Estimated by a model fitted to DFT

Within ML-estimated r2SCAN+rVV10, the BaMg2As2(10-11) [P-3m1]/K2SO4(001) [Pnma] interface is found to have an ideal work of separation of 0.4 J/m².